Estimated by a model fitted to DFT

We ran ML-estimated r2SCAN+rVV10 on the cubic MgSc2S4(110)/monoclinic HfSe3(001) interface and found that its W_sep is 0.25 J/m^2.
When the orthorhombic AuSn4(010)/cubic LaRh2(111) interface is calculated with ML-estimated r2SCAN+rVV10, the W_sep is 2.77 J/m^2.
We ran ML-estimated r2SCAN+rVV10 on the cubic LuRh2(100)/hexagonal MnAs(10-10) interface and found that its W_sep is 2.7 J/m^2.
When the rhombohedral B(11-20)/trigonal Te(10-10) interface is calculated with ML-estimated r2SCAN+rVV10, the W_sep is 1.76 J/m^2.
When the CuZn(110)/Al2O3(100) (β-gallia type) interface is calculated with ML-estimated r2SCAN+rVV10 (remark: this method failed a lab check: a work of adhesion's change between two substrates), the W_sep is 0.48 J/m^2.
We ran ML-estimated r2SCAN+rVV10 on the hexagonal GaS(0001)/cubic C(100) interface and found that its W_sep is 0.72 J/m^2.
We ran ML-estimated r2SCAN+rVV10 on Cmcm ScSi(010) on P4/mbm V3B2(201) and found that its W_sep is 3.06 J/m^2.
We ran ML-estimated r2SCAN+rVV10 on the orthorhombic MgB4(001)/orthorhombic BaCu2S2(001) interface and found that its W_sep is 2.19 J/m^2.
We ran ML-estimated r2SCAN+rVV10 on the cubic ThRh3(100)/tetragonal Co2B(101) interface and found that its W_sep is 4.91 J/m^2.
When the orthorhombic Ge2ON2(110)/orthorhombic Bi2SiO5(100) interface is calculated with ML-estimated r2SCAN+rVV10, the W_sep is 2.16 J/m^2.
We ran ML-estimated r2SCAN+rVV10 on the triclinic Fe3Al2Si3(001)/rhombohedral Sr2NBr(0001) interface and found that its W_sep is 0.53 J/m^2.
We ran ML-estimated r2SCAN+rVV10 on P63/mmc Ru(10-10) on P63/mcm Y5Si3(10-10) and found that its W_sep is 4.37 J/m^2.
We ran ML-estimated r2SCAN+rVV10 on P4/nmm InBi(001) on P4/nmm BiOI(001) (remark: this method failed a lab check: work of separation) and found that its W_sep is 0.2 J/m^2.
We ran ML-estimated r2SCAN+rVV10 on the cubic KBr(100)/tetragonal BaS3(001) interface and found that its W_sep is 0.21 J/m^2.
We ran ML-estimated r2SCAN+rVV10 on the tetragonal Hf3Ge2(111)/tetragonal Co2B(101) interface and found that its W_sep is 4.28 J/m^2.
We ran ML-estimated r2SCAN+rVV10 on the Pt(001)/B-terminated aluminium diboride-type TiB2(0001) interface (remark: this method has passed no lab check, and failed one on pairs that react) and found that its W_sep is 5.07 J/m^2.
We ran ML-estimated r2SCAN+rVV10 on Li(110) on SiC(10−10) (4H structure) (remark: this method failed its lab check) and found that its W_sep is 2.88 J/m^2.
We ran ML-estimated r2SCAN+rVV10 on the monoclinic Ta2Te3(20-1)/cubic ThO2(111) interface (remark: this method failed a lab check: work of separation) and found that its W_sep is 0.45 J/m^2.
We ran ML-estimated r2SCAN+rVV10 on the hexagonal AlB2(0001)/hexagonal CdS(10-10) interface (remark: this method failed a lab check: work of separation) and found that its W_sep is 0.84 J/m^2.
We ran ML-estimated r2SCAN+rVV10 on the cubic Ag(110)/hexagonal Zr5Al3C(0001) interface and found that its W_sep is 2.61 J/m^2.
When the orthorhombic CrB4(001)/tetragonal NbIr(101) interface is calculated with ML-estimated r2SCAN+rVV10, the W_sep is 5.01 J/m^2.
When the cubic K2PdCl6(100)/tetragonal PrOI(001) interface is calculated with ML-estimated r2SCAN+rVV10, the W_sep is 0.18 J/m^2.
When the orthorhombic SrNbO3(010)/hexagonal WN(10-12) interface is calculated with ML-estimated r2SCAN+rVV10, the W_sep is 3.6 J/m^2.
When I-4 ZnGa2Se4(001) on I-42m Cu2ZnGeSe4(001) is calculated with ML-estimated r2SCAN+rVV10, the W_sep is 0.93 J/m^2.
When the cubic Co(111)/monoclinic TiO(20-1) interface is calculated with ML-estimated r2SCAN+rVV10, the W_sep is 3.51 J/m^2.
When the orthorhombic CaTi2O4(021)/tetragonal TiH2(101) interface is calculated with ML-estimated r2SCAN+rVV10, the W_sep is 2.53 J/m^2.
We ran ML-estimated r2SCAN+rVV10 on Fm-3m CeO2(110) on R-3m Sr3V2O8(01-12) and found that its W_sep is 1.27 J/m^2.
We ran ML-estimated r2SCAN+rVV10 on the tetragonal RuIn3(001)/cubic KCl(100) interface and found that its W_sep is 0.3 J/m^2.
When the hexagonal ZrNi3(10-10)/tetragonal Sr2Nb5O9(001) interface is calculated with ML-estimated r2SCAN+rVV10, the W_sep is 2.19 J/m^2.
When the cubic AcH2(110)/cubic ZnGa2O4(110) interface is calculated with ML-estimated r2SCAN+rVV10 (remark: this method failed a lab check: work of separation), the W_sep is 2.75 J/m^2.
When CuZn(110) on Mo5Si3(101) (W5Si3 structure) is calculated with ML-estimated r2SCAN+rVV10 (remark: this method has passed no lab check, and failed one on pairs that react), the W_sep is 3.14 J/m^2.
We ran ML-estimated r2SCAN+rVV10 on the Ce(111)/N-terminated TaN(10−12) (tungsten carbide type) interface (remark: this method has passed no lab check, and failed one on pairs that react) and found that its W_sep is 3.73 J/m^2.